Surrogate-model predictions for possibly hypothetical materials (not first-principles results):

formula  symmetry  case  theory  remark  result
Ga2SiS5  Pnma  -  ML-r2SCAN, quasi-harmonic to first order  -  mean linear thermal expansion coefficient at 300 K from r2SCAN 11.0 ppm/K
TaZr on amorphous HfO2  -  -  ML-r2SCAN  a learned potential made the glass  W_sep (unrelaxed) 3.48 J/m^2
IrFeRbO6 (20-1) surface  C2, monoclinic  from the bulk band edges  ML-r2SCAN+U  -  ionization energy 5.76 eV
Zn2MgO3  Imm2, orthorhombic  Al_Zn  ML-r2SCAN with HSE06 band edges  further charges may be stable  E(1+/0) - E_VBM 3.17 eV
β-In0.5Ga1.5O3/β-Al0.5Ga1.5O3 on β-In0.5Ga1.5O3(001)  -  -  an ML model of a dielectric-dependent hybrid with spin–orbit coupling  this method failed a lab check  band offset CBM(second layer) − CBM(first layer) 0.48 eV
LuOCl  P-1, triclinic  -  ML-r2SCAN  -  ion-clamped dielectric constant (r²SCAN) 3.54
chalcopyrite AgGaTe2(110) covered by cubic Ir(100)  -  -  ML-r2SCAN+rVV10  this method failed a lab check  work of separation W_sep 2.70 J/m^2
Cu5Hf6  Immm, orthorhombic  -  ML-r2SCAN  -  plasma frequency 2.92 eV
Sr2Ca2UTe5  P4/mmm  -  ML-r2SCAN  -  E_form -1.75 eV/atom
Mo2Si3O12  P1, triclinic  -  ML-r2SCAN  -  G 32.1 GPa
HfAg  Fd-3m  -  ML-r2SCAN  -  G 47.2 GPa
a-Ge0.16As0.15Sb0.08Te0.56Se0.05  -  -  ML-r2SCAN+D3  a learned potential made the glass  formation energy per atom 0.06 eV/atom